The following values are all machine-learning estimates of the named functional's results, rather than calculations or measurements. Some random noise has been added.

Entry for a single nickel interstitial at the interface between Cd and Si(110) (remark: an idealized interface): ML-predicted r²SCAN dopant segregation energy = -0.9 eV.
Checked the ML-predicted r²SCAN segregation energy (dopant energy at the best interface site minus that inside the semiconductor) for substitutional nitrogen at the buried interface of amorphous Sn0.6Zn0.4O1.6-covered Si(100) (remark: an idealized interface; a learned potential made the glass) and got -1.8 eV.
Checked the ML-predicted r²SCAN segregation energy (minimum dopant energy over interface sites minus its energy within the semiconductor) for the zirconium interstitial at the junction of amorphous La0.8Si0.2O1.6 and Si(100) (remark: an idealized interface; a learned potential made the glass) and got about 0.1 eV.
We report the ML-predicted r²SCAN interface segregation energy (referenced to the dopant inside the semiconductor, negative if the best interface site attracts it) for one sulfur atom in an interstitial position at the interface of amorphous Y2O3 on SiGe(100) (remark: an idealized interface; a learned potential made the glass) as -2.8 eV.
In the case of one silver atom in an interstitial position at the buried interface of amorphous Al0.6Si0.4O1.7-covered Si(100) (remark: an idealized interface; a learned potential made the glass), the interface segregation energy (referenced to the dopant inside the semiconductor, negative if the best interface site attracts it) from ML-predicted r²SCAN is -1.2 eV.
Next is an interface between Cr3Ge and Ge(111) containing the Te_Ge substitutional defect (remark: an idealized interface), where ML-predicted r²SCAN puts the best-site segregation energy at -2.4 eV.
When the scandium interstitial located at the SiGe(110)/La (fcc) boundary (remark: an idealized interface) is treated with ML-predicted r²SCAN, the segregation energy (minimum dopant energy over interface sites minus its energy within the semiconductor) is -2.1 eV.
For the dopant segregation energy (positive if the dopant prefers the semiconductor interior to every interface site) for the beryllium-on-Si substitution at the Er3Si5/Si(110) interface (remark: an idealized interface), the ML-predicted r²SCAN value is -1.8 eV.
Checked the ML-predicted r²SCAN segregation energy per atom (most stable interface position minus a position inside the semiconductor) for selenium on the Si sublattice at the buried interface of Tm-covered SiGe(110) (remark: an idealized interface) and got about -3.9 eV.
System: arsenic occupying one Ge site at the boundary between Ge(110) and a film of Nb3Ga (remark: an idealized interface); functional: ML-predicted r²SCAN; interface segregation energy (lowest-energy interface site minus semiconductor bulk site): about -1.2 eV.
In this work, the dopant segregation energy for an extra hafnium atom between lattice sites at the buried interface of Zr3Si2 (U3Si2 type)-covered Ge(111) (remark: an idealized interface) at the ML-predicted r²SCAN level is -3.03 eV.
